{"formula": "bismuth indate (BiInO3)", "sg": "P6_3cm", "case": "(11-20) face", "xc": "ML-r2SCAN", "valence band maximum below the vacuum level [eV]": 5.7}
{"formula": "α-In2Se3 monolayer (octahedral In down)/Cu(100) interface", "xc": "ML-r2SCAN+rVV10 with HSE06 band edges", "remark": "this method failed a lab check", "electron barrier height [eV]": -0.4}
{"formula": "a-SiO2–Li2O (88.9 mol% SiO2, 11.1 mol% Li2O)", "xc": "ML-r2SCAN with HSE06's shift", "remark": "a learned potential made the glass; this method failed a lab check", "estimated optical band gap (Tauc) [eV]": 7.2}
{"formula": "a-SiO2–HfO2–SnO2 (72 mol% SiO2, 16 mol% HfO2, 12 mol% SnO2)", "xc": "ML-r2SCAN+rVV10", "remark": "a learned potential made the glass", "formation energy per atom (E_form) [eV per atom]": -2.9}
{"formula": "SiO2/HfO2 (amorphous, oxide dipole layer with Y/Eu = 75/25)", "xc": "ML-r2SCAN", "remark": "a learned potential made the glass; this method failed a lab check; the HfO2 is largely crystalline", "threshold voltage shift ΔVth [V]": -0.41}
{"formula": "In3AgZr4", "sg": "P4/mmm", "xc": "ML-r2SCAN", "K0 [GPa]": 104}
{"formula": "Fe5Ga3O12", "sg": "P2_12_12_1", "case": "temperature: 300", "xc": "ML-r2SCAN", "isotopically pure average lattice thermal conductivity at 300 K (r2SCAN, BTE) [W m⁻¹ K⁻¹]": 8}
{"formula": "a-Ca61La14Al13N12 (at.%)", "xc": "ML-r2SCAN", "remark": "a learned potential made the glass; the modulus is about 15% above a fully relaxed glass's", "Young's modulus E [GPa]": 26}
{"formula": "Pm-3m SrTl(110)/P2_1/c LaVO4(001)", "xc": "ML-r2SCAN+rVV10 with HSE06 band edges", "remark": "this method failed a lab check", "electron barrier height [eV]": 0.6}
{"formula": "Al0.1875In0.8125Sb/MgTe0.4375S0.5625 heterojunction on InAs0.4375Sb0.5625(001)", "xc": "ML-HSE06+SOC", "remark": "this method failed a lab check", "ΔEv (In0.8125Al0.1875Sb relative to MgS0.5625Te0.4375) [eV]": 1.5}
{"formula": "Rb2MgSn6Te3Mo3", "sg": "P-1", "xc": "ML-r2SCAN", "effective hole mass [m_0]": 1.3}
{"formula": "HfBa2Se2S2", "sg": "I4/mmm", "case": "Se/Hf site exchange, charge: 0", "xc": "ML-r2SCAN+rVV10", "total energy change on exchanging the positions of two nearby atoms [eV]": 5.9}